crystal & symmetry & system & theory & E_vac − E_VBM [eV] \\
\hline
triclinic C₁₄H₃₀CoBr₂O₁₆(100) & P1̄, #2 & from the bulk band edges & ML-HSE06 hybrid DFT & 6.51 \\
NaCl-type magnesium telluride(311) & - & from the bulk band edges & ML-HSE06 hybrid DFT & 5.35 \\
BaP2O6 & P21/c & (001) surface, from the bulk band edges & ML-r2SCAN meta-GGA & 8.10 \\
K14Na3SnH21 & Im-3 & (211) surface, from the bulk band edges & ML-HSE06 hybrid DFT & 4.01 \\
monoclinic Ti₂F₃(201̄) & C2/m, #12 & from the bulk band edges & ML-HSE06 hybrid DFT & 4.39 \\
tetragonal Cs₃CdCl₅(100) & I4/mcm, #140 & from the bulk band edges & ML-HSE06 hybrid DFT & 6.42 \\
monoclinic Na(SeO₃)F(001) & P2₁/m, #11 & from the bulk band edges & ML-HSE06 hybrid DFT & 9.34 \\
orthorhombic barium zincate(101) & Pnma, #62 & from the bulk band edges & ML-HSE06 hybrid DFT & 4.72 \\
cubic NaSrMnH₆(311) & F4̄3m, #216 & from the bulk band edges & ML-r2SCAN meta-GGA & 3.38 \\
tetragonal Rb₂As₂TiS₄(001) & P4₂/mcm, #132 & from the bulk band edges & ML-HSE06 hybrid DFT & 3.65 \\
trigonal Sr₃HfGe₂O₉(101̄0) & P3̄m1, #164 & from the bulk band edges & ML-HSE06 hybrid DFT & 7.76 \\
monoclinic K₂Ba₉B₂P₄O₂₅(010) & Cc, #9 & from the bulk band edges & ML-HSE06 hybrid DFT & 4.91 \\
tetragonal lithium indium diselenide(100) & P4₂/m, #84 & from the bulk band edges & ML-r2SCAN+rVV10 & 6.33 \\
Mg4HfAs4 & P-1 & (103) surface, from the bulk band edges & ML-HSE06 hybrid DFT & 4.78 \\
tetragonal chromium trioxide(001) & P4/nmm, #129 & from the bulk band edges & ML-r2SCAN meta-GGA & 8.30 \\
AlPSe & P21/c & (010) surface, from the bulk band edges & ML-r2SCAN meta-GGA & 5.57 \\
RbAsO3 & Pbcm & (100) surface, from the bulk band edges & ML-r2SCAN meta-GGA & 6.68 \\
Cd2OSe & I-42d & (116) surface, from the bulk band edges & ML-r2SCAN meta-GGA & 5.82 \\
trigonal ZnBeTe₂(112̄0) & P3m1, #156 & from the bulk band edges & ML-r2SCAN+rVV10 & 5.18 \\
TlPdF6 & P21/c & (010) surface, from the bulk band edges & ML-HSE06 hybrid DFT & 9.70 \\
orthorhombic aluminum niobate(100) & Cmcm, #63 & from the bulk band edges & ML-r2SCAN+U & 8.29 \\
(CO2)3(Cl2) & I41/a & (123) surface, from the bulk band edges & ML-r2SCAN meta-GGA & 7.94 \\
Tl2Zr3OH12 & R-3m & (10-14) surface, from the bulk band edges & ML-r2SCAN meta-GGA & 4.97 \\
PbSe2O5 & C2/c & (31-3) surface, from the bulk band edges & ML-r2SCAN meta-GGA & 6.27 \\
cubic NaCaFeH₆(110) & F4̄3m, #216 & from the bulk band edges & ML-HSE06 hybrid DFT & 5.63 \\
rhombohedral TlAu₃₁S₁₆(011̄5) & R3̄m, #166 & from the bulk band edges & ML-HSE06 hybrid DFT & 6.44 \\
BiP2O6F & C2221 & (010) surface, from the bulk band edges & ML-r2SCAN meta-GGA & 9.02 \\
triclinic Cu₇CoW₈O₃₂(231) & P1, #1 & from the bulk band edges & ML-HSE06 hybrid DFT & 8.22 \\
KHPoOF4 & P21 & (102) surface, from the bulk band edges & ML-HSE06 hybrid DFT & 8.02 \\
tetragonal Hg₂Cd₂ZnTe₅(001) & I4̄m2, #119 & from the bulk band edges & ML-HSE06 hybrid DFT & 5.19 \\
La4P7 & P-1 & (110) surface, from the bulk band edges & ML-HSE06 hybrid DFT & 4.02 \\
tetragonal LaMgAuP₂(110) & P4̄m2, #115 & from the bulk band edges & ML-HSE06 hybrid DFT & 4.15 \\